Learned estimates of DFT results for known or invented materials.

[ML-r²SCAN+rVV10 with HSE06 band edges] film of pyrochlore La₂Sn₂O₇(100) on zinc-blende AlSb(110): valence-band offset (La₂Sn₂O₇ minus AlSb) = -2.96 eV
[ML-r²SCAN+rVV10 with HSE06 band edges] Fd-3m CoAl2O4(111) on Cmc21 Bi2SiO5(100): valence-band offset (CoAl₂O₄ minus Bi₂SiO₅) = 1.35 eV
[ML-r²SCAN+rVV10 with HSE06 band edges] film of tetragonal CuAlS₂(101) on rhombohedral CaCN₂(011̄2): valence-band offset (CuAlS₂ minus CaCN₂) = 1.09 eV
[ML-r²SCAN+rVV10 with HSE06 band edges] film of cubic GaAs(111)A on monoclinic ScAl₃N₄(010) [wurtzite (11-20)]: valence-band offset (GaAs minus ScAl₃N₄) = 2.33 eV
[ML-r²SCAN+rVV10 with HSE06 band edges] Cmc21 Si2N2O(110) on R-3m CdCl2(0001): valence-band offset (Si₂N₂O minus CdCl₂) = 1.75 eV
[ML-r²SCAN+rVV10 with HSE06 band edges] film of cubic TiPtGe(100) on PbO₂(001) (P4₂/nmc): valence-band offset (TiPtGe minus PbO₂) = 1.62 eV
[ML-r²SCAN+rVV10 with HSE06 band edges] film of rhombohedral KPrO₂(101̄4) on hexagonal CuI(0001)B, coincidence cell 2 (remark: 4f levels left out): valence-band offset (KPrO₂ minus CuI) = -1.18 eV
[ML-r²SCAN+rVV10 with HSE06 band edges] R-3m TlErS2(0001) on P4/nmm SnO(001) (remark: 4f levels left out): valence-band offset (TlErS₂ minus SnO) = 0.08 eV
[ML-r²SCAN+rVV10 with HSE06 band edges] film of hexagonal InN(101̄0) on rhombohedral AlF₃(011̄2): valence-band offset (InN minus AlF₃) = 5.70 eV
[ML-r²SCAN+rVV10 with HSE06 band edges] film of monoclinic In₆S₇(001) on tetragonal Ga₂AsP(100) [zincblende (110)]: valence-band offset (In₆S₇ minus Ga₂AsP) = 0.08 eV
[ML-r²SCAN+rVV10 with HSE06 band edges] film of trigonal MgI₂(011̄1) on ferroelectric orthorhombic HfO₂(100): valence-band offset (MgI₂ minus HfO₂) = 2.49 eV
[ML-r²SCAN+rVV10 with HSE06 band edges] R-3m RbDyO2(0001) on R-3m RbLuO2(0001) (remark: 4f levels left out): valence-band offset (RbDyO₂ minus RbLuO₂) = -0.06 eV
[ML-r²SCAN+rVV10 with HSE06 band edges] film of orthorhombic InS(100) on trigonal Tm₂O₂S(0001) (remark: 4f levels left out): valence-band offset (InS minus Tm₂O₂S) = -0.97 eV
[ML-r²SCAN+rVV10 with HSE06 band edges] film of cubic CeO₂(110) on chalcopyrite CuAlTe₂(110): valence-band offset (CeO₂ minus CuAlTe₂) = -2.55 eV
[ML-r²SCAN+rVV10 with HSE06 band edges] film of cubic KMgF₃(100) on trigonal SrMg₂Bi₂(101̄1): valence-band offset (KMgF₃ minus SrMg₂Bi₂) = -7.05 eV
[ML-r²SCAN+rVV10 with HSE06 band edges] Immm RbO(001) on P42/mnm TiO2(100): valence-band offset (RbO minus TiO₂) = 2.22 eV
[ML-r²SCAN+rVV10 with HSE06 band edges] P-42m AgIn5Se8(001) on Fm-3m CaO(100): valence-band offset (AgIn₅Se₈ minus CaO) = 0.08 eV
[ML-r²SCAN+rVV10 with HSE06 band edges] film of tetragonal ZnGa₂Se₄(100) on rhombohedral CaMgC₂O₆(101̄4): valence-band offset (ZnGa₂Se₄ minus CaMgC₂O₆) = 1.46 eV
[ML-r²SCAN+rVV10 with HSE06 band edges] film of cubic BAs(110) on hexagonal WS₂(0001): valence-band offset (BAs minus WS₂) = 0.00 eV
[ML-r²SCAN+rVV10 with HSE06 band edges] film of cubic KHgF₃(100) on rock-salt NaI(100): valence-band offset (KHgF₃ minus NaI) = -0.92 eV
[ML-r²SCAN+rVV10 with HSE06 band edges] film of cubic InP(110) on brownmillerite-type Ca₂Al₂O₅(010): valence-band offset (InP minus Ca₂Al₂O₅) = 2.13 eV
[ML-r²SCAN+rVV10 with HSE06 band edges] film of scheelite CaWO₄(001) on cubic GaAs(110): valence-band offset (CaWO₄ minus GaAs) = -4.03 eV
[ML-r²SCAN+rVV10 with HSE06 band edges] film of rhombohedral La₄Ti₃O₁₂(101̄4) on orthorhombic SiS₂(010): valence-band offset (La₄Ti₃O₁₂ minus SiS₂) = 0.77 eV
[ML-r²SCAN+rVV10 with HSE06 band edges] film of anti-Ruddlesden–Popper Ca₄Bi₂O(001) on InSe(0001) (P6̄m2): valence-band offset (Ca₄Bi₂O minus InSe) = 1.70 eV
[ML-r²SCAN+rVV10 with HSE06 band edges] film of rhombohedral Te₄O₉(0001) on trigonal Li₂ZrF₆(101̄0): valence-band offset (Te₄O₉ minus Li₂ZrF₆) = 3.04 eV
[ML-r²SCAN+rVV10 with HSE06 band edges] film of cubic RbHgF₃(110) on hexagonal MgTe(101̄0): valence-band offset (RbHgF₃ minus MgTe) = -1.32 eV
[ML-r²SCAN+rVV10 with HSE06 band edges] film of orthorhombic YF₃(101) on orthorhombic Au₂O₃(010): valence-band offset (YF₃ minus Au₂O₃) = -3.34 eV
[ML-r²SCAN+rVV10 with HSE06 band edges] Fm-3m RbBr(100) on Fm-3m ZrO2(110): valence-band offset (RbBr minus ZrO₂) = -0.47 eV
[ML-r²SCAN+rVV10 with HSE06 band edges] Pm-3m CsCl(110) on P-3m1 Ge2Sb2Te5(0001): valence-band offset (CsCl minus Ge₂Sb₂Te₅) = -2.22 eV
[ML-r²SCAN+rVV10 with HSE06 band edges] Cmce LaOS(201) on F-43m AlP(110): valence-band offset (LaOS minus AlP) = 0.38 eV
[ML-r²SCAN+rVV10 with HSE06 band edges] film of orthorhombic SiSe₂(010) on palmierite-type Ba₃V₂O₈(0001): valence-band offset (SiSe₂ minus Ba₃V₂O₈) = -0.57 eV
[ML-r²SCAN+rVV10 with HSE06 band edges] film of tetragonal AuI(001) on cubic NaCl(100): valence-band offset (AuI minus NaCl) = 2.49 eV